Surrogate-model predictions

estimated r2SCAN+rVV10 gives Pnnm CuSe2(010) on Fm-3m RbBr(100) (remark: this method failed a lab check: work of separation) an ideal work of separation of 0.25 J/m^2.

estimated r2SCAN+rVV10 gives zinc (0001) on top of gallium arsenide (111)B (remark: this method failed a lab check: work of separation) an ideal work of separation of 1.28 J/m^2.

estimated r2SCAN+rVV10 gives Hf5Al3N (0001) on top of rhenium (10-10) an ideal work of separation of 4.64 J/m^2.

estimated r2SCAN+rVV10 gives MnGa (001) on top of NdZn (111) an ideal work of separation of 2.88 J/m^2.

estimated r2SCAN+rVV10 gives Pm-3m HoRh(110) on P-6m2 MoP(10-11) an ideal work of separation of 3.28 J/m^2.

estimated r2SCAN+rVV10 predicts that ScPd3 (110) on top of tin dioxide (100) (remark: this method failed a lab check: work of separation) has an ideal work of separation of 2.18 J/m^2.

estimated r2SCAN+rVV10 predicts that scandium monosilicide (001) on top of yttrium orthosilicate (11-1) (remark: this method failed a lab check: work of separation) has an ideal work of separation of 1.41 J/m^2.

estimated r2SCAN+rVV10 gives Cr5B3 (001) on top of Rb2Se3 (010) (remark: this method failed a lab check: work of separation) an ideal work of separation of 2.51 J/m^2.

estimated r2SCAN+rVV10 predicts that dysprosium dihydride (111) on top of ruthenium dioxide (110) has an ideal work of separation of 3.81 J/m^2.

estimated r2SCAN+rVV10 gives titanium disilicide (111) [Fddd] on top of HoTl (100) an ideal work of separation of 2.94 J/m^2.

estimated r2SCAN+rVV10 predicts that Pm-3m YZn(100) on P4/mmm TiAl(101) has an ideal work of separation of 2.79 J/m^2.

estimated r2SCAN+rVV10 predicts that P63/mmc Cd(0001) on R-3m BaTiF6(11-20) (remark: this method failed a lab check: work of separation) has an ideal work of separation of 0.3 J/m^2.

estimated r2SCAN+rVV10 gives ZrPtGe (001) on top of TbZn (110) an ideal work of separation of 3.12 J/m^2.

estimated r2SCAN+rVV10 gives MgB9N (10-11) on top of TaVO5 (101) an ideal work of separation of 1.54 J/m^2.

estimated r2SCAN+rVV10 gives thallium chloride (110) on top of gadolinium oxide (110) an ideal work of separation of 1.01 J/m^2.

estimated r2SCAN+rVV10 gives titanium (10-10) on top of Ca3PN (110) (remark: this method failed a lab check: work of separation) an ideal work of separation of 1.95 J/m^2.